## Ti4AlB2 (space group Cmcm), (011) surface
ML-DFT (PBEsol) results
surface formation energy: 2.49 J/m2

## Hf₂Co₃Zn₂ (space group C2/m, monoclinic), (101̄) face
ML-r2SCAN meta-GGA results
surface formation energy: 1.91 J/m2

## HfTaSi (space group P6̄2m, hexagonal), (112̄1) face
ML-r2SCAN meta-GGA results
surface formation energy: 2.35 J/m2

## Cu3Cd2Ga (space group R-3m), (10-11) surface
ML-r2SCAN meta-GGA results
surface formation energy: 1.13 J/m2

## YAg4 (space group I4/m), (310) surface
ML-r2SCAN meta-GGA results
surface formation energy: 1.10 J/m2

## ScCo₇ (space group Im3̄m, cubic), (211) face
ML-r2SCAN meta-GGA results
surface formation energy: 2.22 J/m2

## AgMnNiF₆ (space group C2/c, monoclinic), (011) face
ML-r2SCAN+U results
surface formation energy: 0.43 J/m2

## Ca₃In₆Sn₂S₁₅ (space group P222₁, orthorhombic), (210) face
ML-r2SCAN+rVV10 results
surface formation energy: 0.57 J/m2